## MgNaO4V (Pnma, #62), missing vanadium atom
ML-r2SCAN with HSE06 band edges results
remark: further charges may be stable
trap level Et − Ev (0/1-): 3.1 eV

## AsGa7S3Se3TeZn (Pca2_1, #29), temperature: 300
ML-r²SCAN results
directionally averaged lattice thermal conductivity κl at room temperature for a monoisotopic composition (Peierls–Boltzmann equation, r2SCAN): 10 W/(m K)

## Fe20Mg9Sb4Sr3 (Cmmm, #65)
ML-r²SCAN results
estimated electronic band gap: 0.0 eV

## CaSi2Zn2 (I4/mmm, #139)
ML-PBEsol results
shear modulus: 39 GPa

## Ga0.75In0.25P/In0.75Ga0.25As0.125P0.875 heterostructure, strained to GaAs (001)
ML-HSE06 + SOC results
remark: this method failed a lab check
valence band step from In0.75Ga0.25As0.125P0.875 to In0.25Ga0.75P: -0.1 eV

## BaZnO2 (R-3m), at 300 K
ML-r²SCAN results
phonon thermal conductivity of the isotopically pure crystal: 6 W/(m K)

## AgO6TaTe (10-10) (P-31c, #163), from the bulk band edges
ML-HSE06 results
ionization energy: 7.0 eV

## Mg2Sn(111) (Fm-3m) with a MgO(100) (Fm-3m) overlayer
ML-r2SCAN+rVV10 with HSE06 band edges results
valence band step from Mg2Sn to MgO: -4.3 eV

## As–Sb–Se–S glass (42 at.% As, 8 at.% Sb, 45 at.% Se and 5 at.% S)
an ML model of a learned potential results
density (d): 4.4 g/cm3

## Rb2AlH4F (P4/mmm)
ML-r²SCAN results
bulk modulus: 25 GPa

## film of RhPb2 on 3C-SiC(100)
ML-r²SCAN results
specific interface energy γi: 1.3 J/m²

## AsS3Tl (001) (P2_1, #4)
an ML model of the study of adsorption in HSE06 (starting from r2SCAN's structures) results
DFT-HSE06 adsorption energy of atomic hydrogen: 0.5 eV

## C12H13F3N2O5 (P1)
ML-HSE06 results
estimated electronic band gap: 4.6 eV

## Ba3DyIrRuS9 (P6_3mc, #186)
ML-r²SCAN results
heat of formation: -1.5 eV atom⁻¹

## Al (Fm-3m, #225), dilute Hf solute
ML-r²SCAN results
solution energy relative to the elemental solute: -1.1 eV

## CCu2Se3 (Fmm2, #42)
ML-r²SCAN results
bulk modulus: 66 GPa

## As–Se–S glass (36 at.% As, 17 at.% Se and 47 at.% S)
ML-r2SCAN+rVV10 results
remark: a learned potential made the glass
mass per unit volume: 3.4 g/cm3

## monolayer BiOBr on NiTe2
ML-r2SCAN+rVV10 with HSE06 band edges results
remark: this method failed a lab check
n-type SBH: -0.2 eV

## Ag4GaNb5 (P4/mmm, #123)
ML-r²SCAN results
estimated electronic band gap: 0.0 eV

## Ge/amorphous Si0.7Be0.3O1.7 interface
ML-r2SCAN with hybrid band edges results
remark: a learned potential made the glass; this method failed a lab check
CBO (Si0.7Be0.3O1.7 relative to Ge): 4.5 eV

## Mg3TiCr8F48 (P-1)
ML-r2SCAN+rVV10 results
estimated electronic band gap: 0.4 eV

## FeSb (10-12) (P6_3/mmc, #194)
ML-r2SCAN+rVV10 results
E_vac − EF: 4.6 eV

## C8H10Cl2BeN4O2 (110) (C2/c, #15)
ML-r2SCAN+rVV10 results
surface energy σ: 0.2 J/m²

## P3221 SiO2(10-10) on R-3c IrF3(0001)
ML-r2SCAN+rVV10 with HSE06 band edges results
valence band step from IrF3 to SiO2: -2.1 eV